Learned estimates of DFT results for possibly hypothetical materials (not calculations):

crystal & space group & system & method & remark & result \\
\hline
tetragonal GeNbO$_{4}$(110) surface & I4$_{1}$md, tetragonal & from the bulk band edges & ML-r2SCAN+U & - & ionisation energy 5.80 eV \\
tetragonal ordered In$_{0.75}$Ga$_{0.25}$Sb & I-42m, tetragonal & Ga_In–In_Ga double antisite, charge: 0 & ML-r2SCAN+rVV10 & - & swap energy ΔE$_{swap}$ for two nearby atoms -0.04 eV \\
tetragonal KCuS & I4/mmm, tetragonal & Ta on the S site, at the chemical potential limit most favorable to the defect & ML-r2SCAN with HSE06 band edges & further charges may be stable & defect formation energy with E$_{F}$ halfway between the VBM and CBM 5.99 eV \\
AlAs$_{0.5}$P$_{0.5}$–AlP heterointerface grown on AlAs$_{0.4375}$P$_{0.5625}$(001) & - & - & ML-HSE06 + spin-orbit coupling & this method failed a lab check & VBO (AlAs$_{0.5}$P$_{0.5}$ relative to AlP) 0.23 eV \\
amorphous In$_{0.9}$Sr$_{0.1}$O$_{1.45}$ & - & - & ML-r2SCAN+rVV10 & a learned potential made the glass & mass density (ρ) 6.62 g cm⁻³ \\
In2Al3N5 & Cmc21 & - & ML-r²SCAN & - & formation energy from the elements -0.98 eV/atom \\
In$_{0.1875}$Ga$_{0.8125}$Sb–In$_{0.75}$Al$_{0.25}$As$_{0.875}$Sb$_{0.125}$ heterointerface grown on In$_{0.4375}$Ga$_{0.5625}$Sb(001) & - & - & ML-HSE06 + spin-orbit coupling & this method failed a lab check & CBO (In$_{0.75}$Al$_{0.25}$As$_{0.875}$Sb$_{0.125}$ relative to In$_{0.1875}$Ga$_{0.8125}$Sb) -0.39 eV \\
tetragonal Th$_{2}$Bi$_{3}$Te & P4mm, tetragonal & - & ML-HSE & - & predicted VBM–CBM gap 0.00 eV \\
amorphous In72W20Mg8 oxide & - & - & ML-r2SCAN with HSE06's shift & a learned potential made the glass; this method failed a lab check & predicted band gap energy by the Tauc method 3.32 eV \\
Ba3VBiIr6O16 & P21 & (100) surface & ML-r²SCAN & - & surface formation energy 0.83 J m-2 \\
RuAl(110) on MoO$_{2}$(100) (tugarinovite type) & - & - & ML-r2SCAN+rVV10 & this method failed a lab check & work of separation 2.05 J m-2 \\
Sr4YAl3B2O14 & P3m1 & - & ML-HSE & - & predicted VBM–CBM gap 2.06 eV \\
triclinic Pt$_{6}$AuB$_{3}$(01-1) surface & P1, triclinic & - & ML-r²SCAN & - & E$_{vac}$ − E$_{F}$ 5.35 eV \\
Ir(001) on B-terminated W$_{2}$B(001) (CuAl2 type) & - & - & ML-r2SCAN+rVV10 & this method failed a lab check & work of separation 5.54 J m-2 \\
Cs$_{2}$TeCl$_{6}$(111) on TiAl(001) & - & - & ML-r2SCAN+rVV10 & this method failed a lab check & work of separation 2.14 J m-2 \\
CaZr4O9 & P4/n & - & ML-PBEsol+U & without LO-TO splitting & top zone-centre optical mode 753 cm^-1 \\
ML PbI$_{2}$ supported on RhTe$_{2}$ & - & - & ML-r2SCAN+rVV10 with HSE06 band edges & this method failed a lab check & n-SBH 0.78 eV \\
Ti8Zn2N3 & C2/m & (11-2) surface & ML-r²SCAN & - & E$_{vac}$ − E$_{F}$ 3.97 eV \\
orthorhombic Cs$_{2}$NaAlP$_{2}$ & Ibam, orthorhombic & - & ML-r2SCAN+rVV10 & - & conduction-band effective mass 0.49 m₀ \\
Pa-3 SrN2O6(100) on Fm-3m PbS(100) & - & - & ML-r2SCAN+rVV10 & this method failed a lab check & work of separation 0.19 J m-2 \\
BaO(100) on FeRh(110) & - & - & ML-r2SCAN+rVV10 & this method failed a lab check & work of separation 1.27 J m-2 \\
amorphous Ti$_{0.75}$Si$_{0.25}$O$_{2}$ & - & - & ML-HSE & a learned potential made the glass & predicted energy gap including band tails 4.03 eV \\
AuSn(10-11) on Hf$_{3}$Te$_{2}$(001) & - & - & ML-r2SCAN+rVV10 & this method failed a lab check & work of separation 0.61 J m-2 \\
orthorhombic ordered In$_{0.2}$Al$_{0.8}$Sb & Imm2, orthorhombic & Zn on the In site & ML-r2SCAN+rVV10 with HSE06 band edges & further charges may be stable & (0/−) acceptor level above the valence band 0.01 eV \\